# Predictions of a model fitted to DFT for real and hypothetical materials

Compound; Theory; Remark; Ideal work of separation [J m-2]
Pb(001) on LiTaO3(11−20) (lithium niobate structure); ML-r²SCAN+rVV10; this method failed a lab check; 0.37
Pd(111) on KMgF3(110) (cubic perovskite structure); ML-r²SCAN+rVV10; this method failed a lab check; 0.59
RhSi(001)–Rh(111) interface; ML-r²SCAN+rVV10; this method failed a lab check; 4.23
Ta-terminated tungsten carbide-structured TaN(10−12)–Fe(110) interface; ML-r²SCAN+rVV10; this method failed a lab check; 4.27
Pt3Sn(111) on TaSi2(0001) (C40 structure); ML-r²SCAN+rVV10; this method failed a lab check; 3.95
MoO2(010)–Cr(110) interface; ML-r²SCAN+rVV10; this method failed a lab check; 3.22
HfGeO4(112)–K(110) interface; ML-r²SCAN+rVV10; this method failed a lab check; 1.41
TiSi(210)–Ni(111) interface; ML-r²SCAN+rVV10; this method failed a lab check; 4.00
Mg-terminated MgB2(0001)–Ni(001) interface; ML-r²SCAN+rVV10; this method failed a lab check; 3.73
MgSiN2(100)–Au(111) interface; ML-r²SCAN+rVV10; this method failed a lab check; 1.55
PtSi(210)–Mg(0001) interface; ML-r²SCAN+rVV10; this method failed a lab check; 2.06
Re-terminated ReB2(0001)–Pd(001) interface; ML-r²SCAN+rVV10; this method failed a lab check; 5.02
LaB6(111)–Os(0001) interface; ML-r²SCAN+rVV10; this method failed a lab check; 3.05
MgF2(101)–Ca(001) interface; ML-r²SCAN+rVV10; this method failed a lab check; 0.71
La2SiO5(100)–Al(111) interface; ML-r²SCAN+rVV10; this method failed a lab check; 0.99
RuB2(210)–AgMg(110) interface; ML-r²SCAN+rVV10; this method failed a lab check; 2.51